# Neural-network predictions for known or invented materials (not first-principles results)

1. zirconium diboride [P6/mmm]: ML-r²SCAN average linear thermal expansion coefficient at room temperature 5.0 10⁻⁶/K
2. HfZrZn [I4mm]: ML-r²SCAN estimated VBM–CBM gap 0.00 eV
3. amorphous SiO2/HfO2 with an oxide layer of Tb, at 10.9×10¹⁴ cations/cm²: ML-r²SCAN (remark: a learned potential made the glass; this method failed a lab check; the HfO2 is largely crystalline) change in threshold voltage -0.410 V
4. Bi2Te2O5(TeO3)2 [P21/c], Cl on O's site, in the growth that favours it most: ML-r2SCAN with HSE06 band edges (remark: further charges may be stable) formation energy for EF in the middle of the band gap 1.22 eV
5. Na4Pd(PO4)2 [C2/m]: ML-HSE06 estimated VBM–CBM gap 3.87 eV
6. Ba2P2S6 [P31m], (10-10) surface: ML-r2SCAN+rVV10 surface energy 0.36 J m-2
7. Mo(110) on BaF2(111) (fluorite structure): ML-r2SCAN+rVV10 with HSE06 band edges n-type barrier height 2.72 eV
8. RbC6O2Br4 [P212121], Rb and C on each other's sites, charge: 0: ML-r²SCAN close anti-site pair energy 4.26 eV
9. PbCo [Pmma]: ML-r²SCAN (remark: without LO-TO splitting) highest-frequency Γ mode without LO–TO splitting 236 1/cm
10. Lu3Si5/GaN(0001): ML-r²SCAN interfacial energy γ -0.12 J m-2
11. Sc6Mn2Bi [Immm]: ML-r²SCAN plasma frequency 1.36 eV
12. BaSrBi4O8 [Pmc21]: ML-PBE0 (remark: without LO-TO splitting) highest-frequency Γ mode without LO–TO splitting 642 1/cm
13. In4SnSe4 [Pa-3]: ML-r2SCAN0 static dielectric constant κ 11.6
14. amorphous Si22Al11.6Y6.4O37.8N22.2: ML-r²SCAN (remark: a learned potential made the glass) estimated energy gap including band tails 3.49 eV
15. (011) PrGdW2N6 surface [P21/m]: ML-r²SCAN (remark: 4f levels left out) ionization potential (IP) 5.36 eV
16. GaWO2H4 [C2/m]: ML-r2SCAN+U+rVV10 E_f -0.83 eV atom⁻¹
17. SnO2(100) covered by Co2MnSi(110): ML-r2SCAN+rVV10 with HSE06 band edges (remark: this method failed a lab check) n-type barrier height -0.28 eV
18. Sb3AsTe6 [Pmc21], one antimony and one arsenic atom with their lattice sites swapped, charge: 0: ML-r2SCAN+rVV10 close anti-site pair energy -0.05 eV
19. MnFe5Co3B2Pt [I4/mcm], one platinum and one cobalt atom with their lattice sites swapped, charge: 0: ML-r²SCAN close anti-site pair energy 0.28 eV
20. amorphous Bi-Si-O (cation ratio Bi:Si = 78:22): ML-r2SCAN+rVV10 (remark: a learned potential made the glass) elastic modulus (E) 48.8 GPa
21. CaIn3Ge4 [Pc]: ML-r²SCAN estimated VBM–CBM gap 0.00 eV
22. amorphous S-Te-Ge-Sb (29 at.% Te, 20 at.% Ge and 15 at.% Sb, balance S): ML-r2SCAN with HSE06's shift (remark: a learned potential made the glass; this method failed a lab check) estimated Tauc gap energy ET 1.07 eV
23. Ag(110)/ML Bi2Te3 contact: ML-r2SCAN+rVV10 with HSE06 band edges (remark: this method failed a lab check) n-type barrier height -0.84 eV
24. InxGa1−xAs (x = 0.5625)/AlAs1−xPx (x = 0.1875), pseudomorphic on InP(001): ML-HSE06 + spin-orbit coupling (remark: this method failed a lab check) CBO (AlAs0.8125P0.1875 relative to In0.5625Ga0.4375As) 0.53 eV